Properties predicted by machine learning for possibly hypothetical materials (not simulated directly).

With ML-r²SCAN+rVV10 with HSE06 band edges, we obtain for Fm-3m HgF2(100) grown on I4/mmm Ba2ZnN2(001) a valence offset (film less substrate) of -2.31 eV.